formula & space group & functional & predicted VBM–CBM gap [eV] \\
\hline
GeI$_{3}$Br$_{4}$ & Pmma & ML-HSE06 & 1.45 \\
ZnPoO3 & P21/m & ML-HSE06 & 3.33 \\
HgTl$_{2}$Ge$_{2}$Cl$_{6}$ & Pbca & ML-HSE06 & 3.18 \\
ZnMgSiO$_{4}$ & P4$_{1}$22 & ML-HSE06 & 5.55 \\
RbGeBr3 & R3m & ML-HSE06 & 1.48 \\
Be$_{4}$ZnSe$_{5}$ & P6$_{3}$/m & ML-HSE06 & 3.52 \\
FeCsSeS & C2 & ML-HSE06 & 2.26 \\
AlSbO$_{3}$ & R3m & ML-HSE06 & 4.38 \\
monoclinic La3AsBr6 & C2/c, No. 15 & ML-HSE06 & 2.71 \\
HgMgGe$_{2}$As$_{4}$ & I$\bar{4}$ & ML-DD-RSH-CAM with spin-orbit coupling & 0.60 \\
AlScSi$_{2}$F$_{10}$ & P2/c & ML-HSE06 & 4.40 \\
MgBaO2 & Pmc21 & ML-DD-r2SCANH with spin-orbit coupling & 5.69 \\